Machine-learning estimates, not calculations

| Compound | System | Theory | Remark | (3-/5-) transition level below the conduction band [eV] |
|---|---|---|---|---|
| baddeleyite-type HfO2 | complex of an indium-for-hafnium substitution and a hafnium-site vacancy | ML-HSE | shallow levels aren't counted | 3.25 |